ML estimates for possibly hypothetical materials.

At the ML-r2SCAN+rVV10 level, Li(110) on TaN(110) (rock salt structure) (remark: this method failed a lab check) shows a work of separation of 2.64 J/m². At the ML-r2SCAN+rVV10 level, the C(001) (diamond type)/TiAl(101) interface (remark: this method failed a lab check) shows a work of separation of 3.82 J/m². At the ML-r2SCAN+rVV10 level, the Pt-terminated delafossite-type PtCoO2(0001)/In(101) interface (remark: this method failed a lab check) shows a work of separation of 4.05 J/m². According to ML-r2SCAN+rVV10, Os(0001) on Ni2Si(210) (Co2Si structure) (remark: this method failed a lab check) has a work of separation of 4.68 J/m². According to ML-r2SCAN+rVV10, the rutile-type SnO2(100)/Cr(110) interface (remark: this method failed a lab check) has a work of separation of 3.60 J/m². According to ML-r2SCAN+rVV10, the rock salt-type LiF(110)/NiAl(110) interface (remark: this method failed a lab check) has a work of separation of 0.59 J/m². At the ML-r2SCAN+rVV10 level, Au(111) on Mo-ended Mo3Si(110) (A15 structure) (remark: this method failed a lab check) shows a work of separation of 3.45 J/m². At the ML-r2SCAN+rVV10 level, the Hf-terminated orthorhombic perovskite-type SrHfO3(010)/Mg(0001) interface (remark: this method failed a lab check) shows a work of separation of 0.88 J/m².